Estimates for ideal, clean interfaces

Task: estimate the ML-r2SCAN+rVV10 result for P63/mmc Tl(10-11) on P63/mmc MoTe2(0001) (remark: this method failed a lab check: work of separation).
Answer: W_sep 0.52 J/m2

Q: What does ML-r2SCAN+rVV10 give for Fm-3m Au(100) on R-3m RbErS2(0001) (remark: this method failed a lab check: work of separation)?
A: The W_sep is 0.39 J/m2.

Q: What does ML-r2SCAN+rVV10 give for rhombohedral Sb(01-15)/cubic ZnSe(100) (remark: this method failed a lab check: work of separation)?
A: The W_sep is 0.38 J/m2.

Q: What does ML-r2SCAN+rVV10 give for P-3m1 ZrSe2(0001) on C2/c GdNbO4(110)?
A: The W_sep is 0.42 J/m2.